Machine-learning estimates for materials that may not exist (not calculations).

compound	symmetry	functional	low-frequency dielectric constant
NaCe2TaO6	P21/c	ML-PBEsol+U	26.7
Sn3N4	P-43m	ML-r²SCAN and r²SCAN+rVV10	13.3
RbPb2I3	Cmcm	ML-r²SCAN and r²SCAN+rVV10	17.5
Ba2HgTe3	Pnma	ML-r²SCAN and r²SCAN+rVV10	15.6
YGaS3	P6_3cm	ML-r²SCAN	11.0
Ca8Be3PdC3F12	P6_3/mmc	ML-r²SCAN	11.9
B2ZnSnTe2S2	C2	ML-r²SCAN	15.6
MnBr2Cl2	P6_3/mmc	ML-r²SCAN+U+rVV10 and HSE06	9.1
YCuMnO4	P2/m	ML-r²SCAN+U and HSE06	14.0
Gd5SbMoO12	P-1	ML-r²SCAN+U and HSE06	20.6
SnTaF7	P2_1/m	ML-r²SCAN+rVV10 and HSE06	22.6
Hf16O31Te	P1	ML-r²SCAN+U, with HSE06's ε∞	20.5